Surrogate-model predictions

formula	theory	remark	result
rock-salt TbTe(100) on cubic KMgF3(100)	estimated r2SCAN+rVV10	this method failed a lab check: work of separation	interface separation energy 0.4 J m⁻²
trigonal Sc2C(01-11) on cubic RbCl(100)	estimated r2SCAN+rVV10	this method failed a lab check: work of separation	interface separation energy 0.4 J m⁻²
Pm-3m HoMg(100) on Fm-3m Pd(100)	estimated r2SCAN+rVV10	-	interface separation energy 4.4 J m⁻²
Au(001)–NbN(110) interface	estimated r2SCAN+rVV10	this method has passed no lab check, and failed one on pairs that react	work of interfacial separation per unit area 2.5 J m⁻²
body-centered tetragonal In(001) on cubic LuS(100)	estimated r2SCAN+rVV10	-	interface separation energy 1.1 J m⁻²
tetragonal Cs2HgO2(110) on cubic CsCl(100)	estimated r2SCAN+rVV10	-	interface separation energy 0.2 J m⁻²
bcc W(110) on perovskite LaLuO3(100)	estimated r2SCAN+rVV10	this method failed a lab check: work of separation	interface separation energy 2 J m⁻²
monoclinic TaSb2(10-1) on rhombohedral Sb(0001)	estimated r2SCAN+rVV10	-	interface separation energy 0.5 J m⁻²